All results below come from a machine-learned surrogate that estimates what the named method would give; none is a calculation or measurement. Some random noise has been added.

Checked the ML-predicted r2SCAN+rVV10 impurity-modified work of separation for Al3Sc(111) in contact with TiSi2(111) (C49 structure) across an interface containing O impurities at 2.9e14 cm⁻² (remark: this method has passed no lab check, and failed one on pairs that react) and got 1.6 J/m².
Note on HfSiO4 containing F occupying one O site and P substituting for Si as nearest neighbours: pair binding energy (neutral charge states, negative if unbound) with ML-predicted HSE06 is about 0.1 eV.
We consider the AlSb3V complex in silicon (remark: all defects neutral), for which the ML-predicted HSE06 total binding energy is about 5.9 eV.
Going by ML-predicted HSE06, the pairwise binding energy for As at a site normally held by Ce and N at a site normally held by O side by side in CeO2 (remark: all defects neutral) should be about 2.3 eV.
Checked the ML-predicted HSE06 binding energy for SiGe, ordered as zinc blende (the real alloy is random) containing one W atom in an interstitial position and Al at a site normally held by Ge as nearest neighbours (remark: all defects neutral) and got 1.2 eV.
Turning to substitutional Se at the interface that SiGe(110) forms with Fe3Si (D03) (remark: an idealized interface), the ML-predicted r2SCAN segregation energy per dopant atom amounts to about -2.7 eV.
The ML-predicted r2SCAN+rVV10 value of the work of separation for the interface between Pt(001) and zircon-type HfSiO4(100) containing 2.6e14 S atoms per square centimetre (remark: this method failed a lab check: a work of adhesion's change between two substrates) is about 0.6 J/m².
